Machine-learning estimates, not calculations

zinc-blende ZnTe, manganese atom at an interstitial site beside a vacant tellurium site; ML-predicted HSE06; binding energy (positive if they attract) (v_Te(0) + Mn_i(+1) → v_Te–Mn_i(+1)) 1.11 eV
cubic diamond (carbon), C self-interstitial paired with substitutional vanadium; surrogate HSE06; binding energy (positive if they attract) (vanadium_C(-1) + C_i(0) → vanadium_C–C_i(-1)) 4.11 eV
wurtzite GaN [P63mc], complex of a Ti atom occupying a Ga site and a F_i interstitial; surrogate HSE06 (remark: shallow levels aren't counted); ε(+2/+1) referenced to the valence band edge 0.23 eV
periclase (MgO), O monovacancy and a single Ni interstitial on neighbouring sites; ML-estimated HSE06 (remark: shallow levels aren't counted); +3/+2 charge-state transition energy above the VBM 1.71 eV
SrTiO3, F_O + V_O complex with charge +1, tetragonal; ML-r2SCAN; migration barrier 1.66 eV
AlAs [F-43m], vacancy-mediated silicon diffusion, zinc-blende, on As's site, paired with a vacancy of As, charge -2; ML-predicted HSE06; long-range migration barrier 2.71 eV
silicon, Cl_Si-Be_i complex; ML-predicted HSE06; complex binding energy, Cl_Si(+1) + Be_i(+2) → Cl_Si–Be_i(+3) 0.89 eV
hafnon, HfSiO4, S(O) diffusing via V(O), q = +1; ML-predicted HSE06; migration barrier 3.45 eV
w-AlN, As on the N sublattice directly beside Zr on the Al sublattice; ML-estimated HSE06 (remark: shallow levels aren't counted); thermodynamic charge transition level (+4/+3) from the valence band 0.14 eV
SiC, substitutional Cl on the C sublattice diffusing with a C vacancy, q = +3, 4H; ML-r2SCAN; migration barrier 4.7 eV
Ge-I, interstitial N atom directly beside one C atom in place of a host Ge atom; ML-estimated HSE06; pair binding energy (C_Ge(0) + N_i(-1) → C_Ge–N_i(-1)) 0.96 eV
wurtzite ZnO, first-neighbour pair formed by F occupying one O site and a single Ge atom replacing Zn; ML-HSE06 (remark: shallow levels aren't counted); +3/+1 level relative to the VBM 1.52 eV
zinc-blende GaP, H at an interstitial site and the Cl interstitial side by side; ML-estimated HSE06 (remark: shallow levels aren't counted); position of the +2/0 level above the VBM 0.49 eV
monoclinic HfO2, Cu on Hf's site next to interstitial Li; ML-HSE06; binding energy of the complex formed via Cu_Hf(+1) + Li_i(+1) → Cu_Hf–Li_i(+2) 0.47 eV
zinc-blende GaSb, N on Sb's site next to Sr on Ga's site; ML-HSE06; E_B (neutral) 0.98 eV
beta-Si3N4 [P63/m], Cd_Si-Mn_i complex; ML-predicted HSE06 (remark: shallow levels aren't counted); ε(-1/-2) measured down from the conduction band edge 1.23 eV
α-quartz SiO2, Se_O-V_O pair in charge state +2; ML-estimated HSE06; migration barrier 3.92 eV
cuprite Cu2O, diffusing F interstitials in the +1 charge state; ML-estimated HSE06; migration barrier 1.31 eV
theta-Al2O3 [C2/m], Ga on the O sublattice in the first coordination shell of the Fe_Al substitutional defect; surrogate HSE06; binding energy (positive if they attract) (Fe_Al(0) + Ga_O(+2) → Fe_Al–Ga_O(+2)) 2.21 eV
zinc-blende InP [F-43m], chlorine in place of one phosphorus atom paired with substitutional tin on the indium sublattice; ML-HSE06; binding energy (positive if they attract) (Cl_P(+2) + Sn_In(+1) → Cl_P–Sn_In(+3)) -0.89 eV
ZB GaAs, K atom occupying a Ga site next to a Na_Ga substitution; ML-estimated HSE06 (remark: shallow levels aren't counted); E(-2/-3) − E_VBM 1.01 eV
zinc-blende BAs, Re in place of one B atom beside F in place of one As atom; ML-HSE06; binding energy (positive if they attract) (between neutral defects) 2.53 eV
bixbyite In2O3, S substituting for O directly beside Cl on the O sublattice; estimated HSE06; neutral-state association energy 0.1 eV
InGaZnO4 [P2/m], Sn substituting for Zn beside Hf on the Ga site, an ordered alloy; surrogate HSE06; binding energy when E_F lies at the conduction band's bottom -0.15 eV